Approximate values from a learned model for materials that may not exist (not calculations).

Within ML-r2SCAN+rVV10, RbScH [P21/m] is found to have a formation energy of -0.23 eV per atom.